Estimates for ideal, clean interfaces

## monoclinic HgCdO$_2$(11$\bar{1}$) deposited on ε-ZnO$_2$H$_2$(001)
ML-predicted r2SCAN+rVV10 results
work of separation: 0.97 J/m²

## cubic Nb$_3$Al$_2$C(110) deposited on cubic SrCl$_2$(110)
ML-predicted r2SCAN+rVV10 results
remark: this method failed a lab check: work of separation
work of separation: 0.84 J/m²

## cubic antiperovskite Na$_3$OCl(110) deposited on monoclinic Ga$_2$Se$_3$(010)
ML-predicted r2SCAN+rVV10 results
work of separation: 1.01 J/m²

## NaCl-type InTe(110) deposited on rhombohedral MoS$_2$(0001)
ML-predicted r2SCAN+rVV10 results
remark: this method failed a lab check: work of separation
work of separation: 0.36 J/m²

## orthorhombic Pd$_7$Se$_4$(010) deposited on face-centered cubic Ac(111)
ML-predicted r2SCAN+rVV10 results
work of separation: 3.04 J/m²

## Cmcm ZrGe2(010) on R-3m Y2C(10-14)
ML-predicted r2SCAN+rVV10 results
work of separation: 3 J/m²

## Pbcn V2C(010) on Pm-3m FeNi3(111)
ML-predicted r2SCAN+rVV10 results
work of separation: 4.62 J/m²

## P63/mmc V2AlC(0001) on I4/mcm CoSn2(101)
ML-predicted r2SCAN+rVV10 results
work of separation: 3.5 J/m²

## Pd(001)/PbF$_2$(110) (fluorite type)
ML-predicted r2SCAN+rVV10 results
remark: this method failed a lab check: a work of adhesion's change between two substrates
work of separation: 0.78 J/m²

## cubic Laves phase YNi$_2$(100) deposited on monoclinic TaSb$_2$(20$\bar{1}$)
ML-predicted r2SCAN+rVV10 results
work of separation: 2.5 J/m²

## K(110)/OsO$_2$(110) (rutile type)
ML-predicted r2SCAN+rVV10 results
remark: this method has passed no lab check, and failed one on pairs that react
work of separation: 1.42 J/m²

## orthorhombic Nb$_2$B$_3$(010) deposited on cubic Ge(100)
ML-predicted r2SCAN+rVV10 results
remark: this method failed a lab check: work of separation
work of separation: 2.89 J/m²